Surrogate-model predictions

| compound | space group | case | method | result |
|---|---|---|---|---|
| SiC | F-43m | tin migration by the interstitial mechanism, 3C, charge +1 | ML-r2SCAN | migration barrier 3.19 eV |
| Sc2O3 | Ia-3 | 0 state of Mo on interstitial sites, bixbyite | ML-predicted r2SCAN | migration barrier 2.09 eV |
| TiSi2 | Fddd | Mn_Si–V_Si pair, C54 | ML-r2SCAN | energy barrier for diffusion (excluding formation) 1.19 eV |
| Y2O3 | - | +5 state of P on interstitial sites, bixbyite | ML-HSE06 | migration barrier 2.76 eV |
| TiO2 | P42/mnm | Mo migration by the interstitial mechanism, rutile, charge +6 | estimated HSE06 | migration energy 1.29 eV |
| ZnO | - | 0 state of diffusing Ti interstitials, wurtzite | ML-predicted r2SCAN | activation energy for migration 1.22 eV |
| Si2N2O | Cmc21 | C migration by the vacancy mechanism, orthorhombic, on N's site, paired with a vacancy of N, charge 0 | ML-estimated r2SCAN | activation energy for migration 4.51 eV |
| HfSiO4 | I41/amd | interstitial Sr in the +2 charge state, zircon-type | ML-HSE06 | energy barrier for diffusion (excluding formation) 0.38 eV |
| Al2O3 | C2/m | interstitial nitrogen diffusion, θ-phase, charge +1 | ML-r2SCAN | migration enthalpy 1.54 eV |
| GaN | P63mc | mobile interstitial Mn, q = +3, wurtzite | ML-r2SCAN | migration energy 1.28 eV |
| InP | - | -1 state of Ga on P moving with a neighbouring V_P, zinc-blende | surrogate r2SCAN | migration barrier 2.28 eV |
| CdTe | F-43m | migration of interstitial manganese, zinc-blende, charge 0 | ML-predicted r2SCAN | activation energy for migration 0.37 eV |
| Si | Fd-3m | Br interstitial in charge state -1, diamond-cubic | surrogate HSE06 | rate-limiting migration barrier 1.13 eV |
| LiTaO3 | R3c | Pd migration by the interstitial mechanism, rhombohedral, charge +2 | ML-predicted HSE06 | energy barrier for diffusion (excluding formation) 1.89 eV |
| YOF | - | Ca interstitial with charge +2, rhombohedral | surrogate r2SCAN | migration enthalpy 1.94 eV |
| ZrO2 | P42/nmc | gallium migration by the interstitial mechanism, tetragonal, charge +1 | ML-r2SCAN | kinetic barrier to long-range diffusion 1.58 eV |
| AlN | P63mc | Fe_Al-V_Al pair [-2], wurtzite | surrogate r2SCAN | long-range migration barrier 2.54 eV |
| In2O3 | Ia-3 | I migration by the vacancy mechanism, bixbyite, on O's site, paired with a vacancy of O, charge +3 | ML-predicted HSE06 | rate-limiting migration barrier 2.36 eV |
| C | - | Lu_C–V_C pair carrying total charge +1, diamond-cubic | ML-predicted r2SCAN | diffusion barrier 8.29 eV |
| ZnS | - | interstitial Te carrying total charge +1, zinc-blende | surrogate HSE06 | rate-limiting migration barrier 0.73 eV |
| SiGe | F-43m | Mn migration by the interstitial mechanism, ordered zinc-blende, charge +2 | estimated r2SCAN | kinetic barrier to long-range diffusion 0.72 eV |
| ZrSiO4 | I41/amd | -1 state of interstitial Ga, zircon-type | ML-predicted r2SCAN | kinetic barrier to long-range diffusion 0.38 eV |
| ZnTe | F-43m | vacancy-mediated fluorine diffusion, zinc-blende, on Te's site, paired with a vacancy of Te, charge +3 | ML-predicted HSE06 | diffusion barrier 1.41 eV |
| Ga2O3 | C2/m | Na migration by the vacancy mechanism, β-phase, on Ga's site, paired with a vacancy of Ga, charge -5 | ML-predicted r2SCAN | hopping barrier for long-range diffusion 1.97 eV |
| WSe2 | P63/mmc | interstitial Pt atom carrying total charge +2, bulk 2H | ML-predicted r2SCAN | diffusion barrier 1.32 eV |
| SnO | P4/nmm | migration of interstitial iron, tetragonal, charge 0 | estimated r2SCAN | hopping barrier for long-range diffusion 0.71 eV |
| rutile SnO2 | - | S(O) diffusing via V(O) in the 0 charge state | ML-predicted r2SCAN | long-range migration barrier 2.94 eV |
| GaP | F-43m | Si_P-V_P pair carrying total charge 0, zinc-blende | surrogate r2SCAN | migration barrier 2.72 eV |
| Cu | Fm-3m | vacancy-mediated La_Cu (V_Cu partner), fcc | ML-estimated r2SCAN | rate-limiting migration barrier 1.26 eV |
| BeO | P63mc | diffusing Ga interstitials with charge +1, wurtzite | ML-HSE06 | migration enthalpy 0.81 eV |
| HfO2 | - | N(i), q = -1, monoclinic | ML-HSE06 | kinetic barrier to long-range diffusion 2.04 eV |
| Cu2O | Pn-3m | migration of interstitial Ar, cuprite, charge 0 | estimated r2SCAN | rate-limiting migration barrier 0.33 eV |